1. AgLi2SbS4 [No. 82], Li-site vacancy (VLi), at the chemical potential limit most favorable to the defect: ML-r2SCAN+rVV10 with HSE06 band edges (remark: further charges may be stable) formation energy with the Fermi level at midgap 0.6 eV
2. Ir3RuPt8Se24 (iridium ruthenium platinum selenide) [No. 12]: ML-r2SCAN+rVV10 bare plasma frequency ωpl 1.5 eV
3. film of Sc3InN(110) on AlSb(110): ML-r2SCAN+rVV10 with HSE06 band edges (remark: this method failed a lab check) Ec − EF at the interface 1.0 eV
4. V2RuGe (vanadium ruthenium germanide) [No. 71]: ML-r²SCAN bare plasma frequency ωpl 4.2 eV
5. CrCoRuAl intermetallic [No. 216], Cr-site vacancy (VCr): ML-r2SCAN+rVV10 with HSE06 band edges (remark: further charges may be stable) acceptor ionization energy (0/-) 0.3 eV
6. Yb2SnTe2O10 (010) surface [No. 2], from the bulk band edges: ML-HSE ionization potential (IP) 6.8 eV
7. CuPd(110) in contact with TiN(110) (rock salt type): ML-r2SCAN+rVV10 (remark: this method failed a lab check) reversible work per unit area to separate the interface into two free surfaces 3.2 J m-2
8. CuGa2Sc4Si2N9 [No. 1]: ML-r²SCAN formation energy from the elements -1.3 eV per atom
9. hafnium metal (Hf) [No. 194], As in dilute solid solution: ML-r²SCAN enthalpy of dissolution of the solute from its elemental form -0.7 eV
10. amorphous Zn0.64Al0.19W0.17O1.435: ML-r2SCAN+rVV10 (remark: a learned potential made the glass) formation energy per atom (E_form) -2.1 eV per atom
11. amorphous In0.44Si0.26Sn0.15Zn0.15O1.63: ML-r2SCAN with HSE06's shift (remark: a learned potential made the glass; this method failed a lab check) predicted Tauc bandgap Eg 2.9 eV
12. SiS2(110) on a Ge(110) substrate, coincidence cell 2: ML-r2SCAN+rVV10 (remark: this method failed a lab check) work per unit area to separate the interface into two free surfaces 0.2 J m-2